Estimates for ideal, clean interfaces

Fm-3m Co(111) on P-62m TaN(11-20) | ML-estimated r2SCAN+rVV10 | work of separation 2.95 J/m2
Cr3C(010) on a V5Si3(101) substrate | ML-estimated r2SCAN+rVV10 | work of separation 5.66 J/m2